Compound  Space group  System  Functional  Remark  Result
CaFeC  P42/nnm  (100) surface  an ML model of the study of adsorption in HSE06+D4 (starting from r2SCAN's structures)  -  adsorption energy E_ads of CO calculated using HSE06 with the D4 dispersion correction -2.45 eV
Al₂O₃ (011̄2) (corundum structure) with a Ca (111) overlayer  -  -  ML-r2SCAN+rVV10  this method failed a lab check  W_sep 1.46 J m-2
DyBZnSn₂  Cmcm  -  ML-DFT (r2SCAN)  -  electron-phonon resistivity at 300 K 26.6 μΩ-cm
W–Mo–B–N glass (76 at.% W, 10 at.% Mo, 5 at.% B and 9 at.% N, mass density 2.429 g cm⁻³)  -  -  ML-r2SCAN+rVV10  a learned potential made the glass  formation energy E_f 0.42 eV/atom
YBiO3  R3c  Cl on O's site  ML-r2SCAN with HSE06 band edges  further charges may be stable  (+/0) CTL above the VBM 3.33 eV
amorphous Al82B18 oxide  -  -  ML-r2SCAN+rVV10  a learned potential made the glass  mass density 2.99 g/cm^3
amorphous Hf92B8 oxide  -  -  ML-r2SCAN+rVV10  a learned potential made the glass  mass density 9.10 g/cm^3
RbHf₂N₃  Cmcm  neutral N vacancy (V_N), N-rich conditions  ML-DFT (r2SCAN)  -  ΔE_f 3.52 eV
interface of GaSb with AlₓGa₁₋ₓSb (x = 0.625), coherently strained to (001)-oriented Al₀.₈₇₅Ga₀.₁₂₅Sb  -  -  ML-HSE06 + spin-orbit coupling  this method failed a lab check  valence band offset ΔE_v (positive if lower in Al₀.₆₂₅Ga₀.₃₇₅Sb) 0.32 eV
nickel cobaltite  Fd3̄m  -  ML-hybrid DFT (HSE06)  -  high-frequency dielectric constant ε_∞ 5.70
Y₁₂Mg₃Al₃₆Fe₈Co₂  Im3̄m  -  ML-DFT (r2SCAN)  -  formation energy -0.39 eV/atom
Im3̄m W (110) contact on Fd3̄m C (100)  -  -  ML-r2SCAN+rVV10 with HSE06 band edges  this method failed a lab check  n-type SBH 4.14 eV